# Properties predicted by machine learning for known or invented materials

According to ML-r2SCAN, NiCuSe<sub>2</sub> in Pna2<sub>1</sub> has an atomisation energy per atom of 3.60 eV per atom.
At the ML-r2SCAN level, AlTa<sub>2</sub>Ge in Amm2 shows an atomisation energy per atom of 6.14 eV per atom.
According to ML-r2SCAN, Mg2Pt4AlGa3 in R32 has an atomisation energy per atom of 4.65 eV per atom.
At the ML-r2SCAN+rVV10 level, C<sub>4</sub>H<sub>10</sub>Al<sub>3</sub>FNO<sub>13</sub>P<sub>3</sub> in P-1 shows an atomisation energy per atom of 5.16 eV per atom.
At the ML-r2SCAN level, CaIn<sub>2</sub>O<sub>4</sub> (calcium indate) in Pnma shows an atomisation energy per atom of 4.84 eV per atom.
According to ML-r2SCAN, Mg2ZnIn in P4/mmm has an atomisation energy per atom of 1.88 eV per atom.
According to ML-r2SCAN, BaAg6Se4 in Pnna has an atomisation energy per atom of 3.22 eV per atom.
According to ML-r2SCAN, LaGdS<sub>2</sub>F<sub>2</sub> in P4mm has an atomisation energy per atom of 5.96 eV per atom.
At the ML-r2SCAN level, Nb5B2Mo8Ir5 in P4/mmm shows an atomisation energy per atom of 6.67 eV per atom.
According to ML-r2SCAN+rVV10, Bi<sub>6</sub>Ir<sub>6</sub>Sr<sub>2</sub>NaK in P4mm has an atomisation energy per atom of 4.30 eV per atom.
At the ML-r2SCAN level, Ni<sub>3</sub>Zn<sub>2</sub>Al<sub>9</sub>Mg<sub>4</sub>Hf<sub>3</sub> in Pnma shows an atomisation energy per atom of 3.90 eV per atom.
At the ML-r2SCAN level, PdCa<sub>2</sub> in R-3 shows an atomisation energy per atom of 3.28 eV per atom.
According to ML-r2SCAN, Au<sub>4</sub>Ir<sub>2</sub>Ag<sub>9</sub>Sc<sub>9</sub> in Amm2 has an atomisation energy per atom of 4.30 eV per atom.
According to ML-r2SCAN, Ca8Mn2BiSb2 in I4/mmm has an atomisation energy per atom of 3.04 eV per atom.
At the ML-r2SCAN level, VYP in P4/nmm shows an atomisation energy per atom of 5.25 eV per atom.
At the ML-r2SCAN+rVV10 level, Rb<sub>3</sub>I<sub>2</sub>F in P-3m1 shows an atomisation energy per atom of 3.09 eV per atom.